These calculated values have been blurred a little, so none is exact

At the approximate HSE06 level, an empty O lattice site immediately neighbouring N on the O sublattice in polar orthorhombic HfO2 (Pca21) (remark: N_O–v_O(+6) may not be converged; N_O–v_O(+5) may not be converged; a level of N_O–v_O may be missing) shows a transition level above valence band (+6/+5) of 1.16 eV. At the approximate HSE06 level, Ge on the Si sublattice in the first coordination shell of one C atom in place of a host Si atom in beta-Si3N4 shows a thermodynamic charge transition level (-1/-2) from the valence band of 4.03 eV. At the approximate HSE06 level, a Ga_Zr substitution next to Si in place of one Zr atom in monoclinic ZrO2 (P21/c) (remark: the host may rearrange around Ga_Zr–Si_Zr(+1)) shows a +1/0 thermodynamic level (from VBM) of 0.62 eV. According to approximate HSE06, the first-neighbour pair formed by a vacancy on the Ga sublattice and substitutional O on the N site in wurtzite GaN has a transition level above valence band (+1/0) of 0.76 eV.